These calculated values have been blurred a little, so none is exact

According to approximate HSE06, a vacancy on the Te sublattice immediately neighbouring a vacancy on the Cd sublattice in cubic CdTe has a binding energy for v_Cd(0) + v_Te(+2) → v_Cd–v_Te(+2) of 0.71 eV. At the approximate HSE06 level, the Ge_Al-Mg_Al complex in α-Al2O3 (remark: some electrons of Ge_Al–Mg_Al(-3) may be the host's own) shows a defect-pair binding energy for Ge_Al(-2) + Mg_Al(-1) → Ge_Al–Mg_Al(-3) of -0.78 eV. According to approximate HSE06, F at an O site paired with Si substituting for In in bixbyite In2O3 in Ia-3 has a binding energy (positive if they attract) (F_O(+1) + Si_In(+1) → F_O–Si_In(+2)) of 0.23 eV. At the approximate HSE06 level, the first-neighbour pair formed by Si at a site normally held by Hf and substitutional Al on the Hf site in HfO2 in Pca21 shows a binding energy with pair and constituents neutral of 0.41 eV. According to approximate HSE06, a nearest-neighbor pair of tungsten substituting for hafnium and substitutional lanthanum on the zirconium sublattice in HfZrO4 in Pc (an ordered alloy) has a binding energy with the Fermi level at mid-gap of 0.57 eV. At the approximate HSE06 level, substitutional B on the Si sublattice paired with a Fe atom at an interstitial site in silicon shows a pair binding energy at total charge 0 of 0.36 eV. According to approximate HSE06, a missing Zn atom beside Al replacing a Zn atom in wurtzite ZnO has a binding energy (positive if they attract) (Fermi level at the conduction band's bottom) of 0.52 eV. According to approximate HSE06, B at a site normally held by C adjacent to Al on the Si sublattice in 3C-SiC has a defect-pair binding energy for Al_Si(-1) + B_C(-1) → Al_Si–B_C(-2) of -0.72 eV. At the approximate HSE06 level, a Nb atom occupying a Zr site beside N substituting for O in monoclinic ZrO2 shows a binding energy (positive if they attract) (N_O(-1) + Nb_Zr(0) → N_O–Nb_Zr(-1)) of -0.15 eV. At the approximate HSE06 level, a nearest-neighbor pair of Te on the As site and Si on the As site in zinc-blende GaAs in F-43m shows a charge-neutral pair binding energy of 2.02 eV. According to approximate HSE06, Al substituting for Sn next to a Ta atom occupying a Sn site in rutile SnO2 has a binding energy (positive if they attract) (Al_Sn(-1) + Ta_Sn(+1) → Al_Sn–Ta_Sn(0)) of 0.24 eV. At the approximate HSE06 level, an empty Y lattice site and the O vacancy side by side in bixbyite Y2O3 (remark: the host may rearrange around v_O–v_Y(+2)) shows a pair binding energy at total charge +2 of 1.61 eV. At the approximate HSE06 level, the H interstitial immediately neighbouring one H atom in an interstitial position in cubic Sc2O3 in Ia-3 shows a binding energy (positive if they attract) (H_i(-1) + H_i(-1) → H_i–H_i(-2)) of 0.05 eV. At the approximate HSE06 level, a complex of substitutional phosphorus on the germanium sublattice and substitutional antimony on the germanium sublattice in diamond-cubic Ge in Fd-3m shows a pair binding energy at total charge 0 of 0.23 eV. According to approximate HSE06, a H_i interstitial beside a Mg atom occupying a Si site in α-quartz SiO2 in P3221 (remark: the host may rearrange around Mg_Si–H_i(+2); the host may rearrange around Mg_Si(+1); a lower state of Mg_Si(+1) may be missing) has an energy released by the reaction Mg_Si(+1) + H_i(+1) → Mg_Si–H_i(+2) of 1.32 eV. At the approximate HSE06 level, the nearest-neighbour configuration of Ti occupying one Mg site and the F_O substitutional defect in MgO in Fm-3m shows a binding energy for E_F pinned at mid-gap of -0.87 eV. According to approximate HSE06, a complex of the N-on-O substitution and one H atom in an interstitial position at nearest-neighbour separation in anatase TiO2 has a neutral-state association energy of 2.5 eV. According to approximate HSE06, C at a site normally held by Ga with the F-on-N substitution as its nearest neighbour in wurtzite GaN in P63mc has a binding energy (attraction positive) for C_Ga(+1) + F_N(+1) → C_Ga–F_N(+2) of 1.79 eV. At the approximate HSE06 level, a vacancy left by a missing Ga atom adjacent to Zn at a site normally held by Ga in zinc-blende GaP in F-43m (remark: Zn_Ga–v_Ga can rearrange into a lower defect; v_Ga can rearrange into a lower defect) shows a binding energy (positive if they attract) (Zn_Ga(-1) + v_Ga(-2) → Zn_Ga–v_Ga(-3)) of -0.7 eV. At the approximate HSE06 level, substitutional Mg on the Al site paired with Si at a site normally held by Al at nearest-neighbour distance in rhombohedral LaAlO3 shows a binding energy (Fermi level at the valence band's top) of -0.09 eV. According to approximate HSE06, a complex of a single S atom replacing O and the H_i defect at nearest-neighbour separation in beta-Ga2O3 in C2/m (remark: S_O–H_i(+5) may not be converged; the host may rearrange around S_O–H_i(+5); S_O(+4) may not be converged; the host may rearrange around S_O(+4)) has a binding energy evaluated at the host's own trapped hole's level of -0.97 eV. According to approximate HSE06, Y on Zr's site next to Y on Zr's site in ZrSiO4 in I41/amd has a fixed-charge binding energy for Y_Zr(0) + Y_Zr(0) → Y_Zr–Y_Zr(0) of 0.27 eV. At the approximate HSE06 level, a single Al atom replacing Si as a nearest neighbour of substitutional Al on the Si site in hafnon (HfSiO4) shows a neutral complex dissociation energy of 1.19 eV. At the approximate HSE06 level, a nearest-neighbor pair of interstitial hydrogen and lanthanum in place of one calcium atom in CaF2 in Fm-3m shows a binding energy (positive if they attract) (between neutral defects) of 3.9 eV.